Estimates from a network trained on simulations for real and hypothetical materials (not simulated directly):

Crystal	Space group	Case	Method	Remark	Result
ZrTiCu$_2$Ge$_4$	P4mm	-	ML-DFT (r2SCAN)	-	predicted band gap 0.0 eV
Hf$_7$Nb$_2$N$_9$	Fm$\bar{3}$m	-	ML-DFT (r2SCAN)	-	intrinsic resistivity at 300 K 42 μΩ cm
BaAu$_2$P$_4$(001) on top of SiSe$_2$(010)	-	-	ML-r²SCAN+rVV10 with HSE06 band edges	-	valence band step from SiSe$_2$ to BaAu$_2$P$_4$ 1.6 eV
film of Os(0001) on monazite-structured LaPO$_4$(010)	-	-	ML-r²SCAN+rVV10 with HSE06 band edges	-	n-SBH 3.8 eV
MgSe2Cu	P4/mmm	(111) surface	ML-DFT (r2SCAN)	-	work function φ 5.3 eV
BaLaCaNbO$_6$	F$\bar{4}$3m	-	ML-r²SCAN+rVV10	-	shear modulus μ 65 GPa
Zn$_2$(YO$_3$)(OH)	P2	-	ML-r²SCAN+rVV10	-	shear modulus μ 36 GPa
1L MoSSe (Se side down)/Rh(100)	-	-	ML-r²SCAN+rVV10 with HSE06 band edges	this method failed a lab check	n-SBH 1.0 eV
SrGe$_{0.25}$Sn$_{0.75}$O$_3$/Ag$_{0.5}$K$_{0.5}$SbO$_3$ interface on a (001) PrScO$_3$ substrate	-	-	an ML model of a dielectric-dependent hybrid + spin-orbit coupling	this method failed a lab check	valence band step from K$_{0.5}$Ag$_{0.5}$SbO$_3$ to SrSn$_{0.75}$Ge$_{0.25}$O$_3$ -0.9 eV
LaMoO$_4$F	Pnma	-	ML-DFT (r2SCAN)	-	high-frequency relative permittivity 3.4
Ti$_6$MgAg	I4/mmm	-	ML-DFT (r2SCAN)	-	compression modulus 99 GPa
P dissolved in Al at 750 K	-	-	ML-DFT (r2SCAN)	-	grain boundary segregation free energy -0.6 eV
Sr$_3$V$_2$S$_8$	R$\bar{3}$m	-	ML-r²SCAN+rVV10	-	α$_V$/3 at 300 K 18 ppm/K
Li4Cr2O8·3H2O	Fdd2	-	ML-DFT (r2SCAN)	-	shear modulus μ 19 GPa
Ba$_3$Ga$_2$O$_6$	I4/mmm	-	ML-r²SCAN0	-	predicted band gap 3.4 eV
Tm$_6$Ni$_2$Ge	Immm	-	ML-DFT (r2SCAN)	-	compression modulus 68 GPa